Estimates, from a fitted model

For each compound: ML-estimated melting point [kelvins]; ML-estimated Debye characteristic temperature [K]; ML-estimated volume per atom V₀ [Å³ per atom]
Mo$_{0.56}$Rh$_{0.44}$, 1900 430 14.6
Ta$_8$Se, 2500 250 18.1
NOF, 170 180 14.5
rhombohedral Er$_2$Si$_{17}$ (R$\bar{3}$m), 1200 480 18.3
BaCdF$_4$, 1300 280 16.0
Ag2As, 940 200 18.5
Cs2Bi6SO13, 1100 190 18.4
Ca7Al2Br2F18, 1300 410 14.3
FBr, 250 140 22
Cs9K3ErNi3Cl21, 910 160 31
Cu$_2$SnAs$_2$S$_6$, 790 250 21
cubic LaCl (Pm$\bar{3}$m), 1400 230 27
I$_2$O$_7$, 460 270 14.4
KRe$_6$Br$_3$O$_8$, 1200 210 18.1
DyBi5 (P21/m), 790 120 31
BaGeF$_4$, 790 250 16.8
Nb2Ru, 2200 390 16.3
As2Se2O9 (P21/c), 810 340 13.5
La$_2$Co$_{17}$, 1500 350 13.6
CuGa$_{0.91}$In$_{0.09}$S$_2$, 1400 340 19.0
BrO, 270 140 22
Cd$_2$Si, 850 270 22
Y$_{10}$C$_{14}$, 2100 520 14.3